| compound | functional | remark | work per unit area to separate the interface into two free surfaces [J m-2] |
|---|---|---|---|
| LaSeF (0001) with a BaO (100) overlayer, coincidence cell 4 | ML-r2SCAN+rVV10 | this method failed a lab check | 0.98 |
| P-6m2 TaN(10-10) on Pm-3m HoTl(111) | ML-r2SCAN+rVV10 | this method failed a lab check | 2.33 |
| tetragonal ZrO2 (001) with a Ca3BiN (100) overlayer | ML-r2SCAN+rVV10 | this method failed a lab check | 1.57 |
| SrCN2 (01-12) with a MgCl2 (0001) overlayer | ML-r2SCAN+rVV10 | this method failed a lab check | 0.21 |
| P-4m2 Si3Ge(210) [diamond structure (310)] on F-43m CdS(111)A | ML-r2SCAN+rVV10 | this method failed a lab check | 1.47 |
| LiTaO3 (11-20) with a NbAu2 (10-10) overlayer | ML-r2SCAN+rVV10 | this method failed a lab check | 2.57 |
| cubic C (100) with a Ti2O3 (11-20) overlayer | ML-r2SCAN+rVV10 | this method failed a lab check | 3.33 |
| AcBr3 (11-20) with a Cu (111) overlayer | ML-r2SCAN+rVV10 | this method failed a lab check | 0.36 |
| Fm-3m NbN(100) on Pm-3m Sc3InN(100) | ML-r2SCAN+rVV10 | this method failed a lab check | 2.71 |
| CuAl2 (101) with a cubic PbTiO3 (100) overlayer | ML-r2SCAN+rVV10 | this method failed a lab check | 1.74 |
| K3Sb (0001) with a PtAl (100) overlayer | ML-r2SCAN+rVV10 | this method failed a lab check | 0.86 |
| Ba2ZnN2 (001) with a HfN (100) overlayer | ML-r2SCAN+rVV10 | this method failed a lab check | 1.32 |
| I-43d Cu15Si4(100) on R-3c In5Cl9(10-11) | ML-r2SCAN+rVV10 | this method failed a lab check | 0.64 |
| Fm-3m SrF2(111) on F-43m BeS(100) | ML-r2SCAN+rVV10 | this method failed a lab check | 1.04 |
| R-3m BaGeF6(11-20) on Fd-3m YPt2(111) | ML-r2SCAN+rVV10 | this method failed a lab check | 1.67 |
| Lu2O3 (110) with a HoTl (110) overlayer | ML-r2SCAN+rVV10 | this method failed a lab check | 1.87 |